Machine-learning estimates, not calculations

formula, functional, remark, work of separation W_sep [J/m^2]
Ru (10-11)/CaCd2P2 (0001) stack, ML-r2SCAN+rVV10, this method failed a lab check: work of separation, 2.58
LaNi2 (110)/CoSi (110) stack, ML-r2SCAN+rVV10, -, 3.26
C2/c SrGa4O7(001) on P42/mnm SnO2(100), ML-r2SCAN+rVV10, -, 1.66
Y2O3 (110)/SrMnO3 (110) stack, ML-r2SCAN+rVV10, -, 1.44
Imma BaPbO3(001) on R-3m RbErS2(10-14), ML-r2SCAN+rVV10, -, 0.93
MnPt (101)/TiH2 (101) stack, ML-r2SCAN+rVV10, -, 2.72
AgGaTe2 (110)/CaCd2P2 (0001) stack, ML-r2SCAN+rVV10, -, 0.47
CuSe2 (010)/SrAl4O7 (110) stack, ML-r2SCAN+rVV10, this method failed a lab check: work of separation, 0.66
Sr3SiO (010)/KI (100) stack, ML-r2SCAN+rVV10, -, 0.45
ScNi2 (100)/Ti3Se4 (11-20) stack, ML-r2SCAN+rVV10, -, 1.98
Ca3WO6 (10-1)/PrScO3 (001) stack, ML-r2SCAN+rVV10, -, 2.75
La2BiO2 (101)/Ca (100) stack, ML-r2SCAN+rVV10, -, 1.78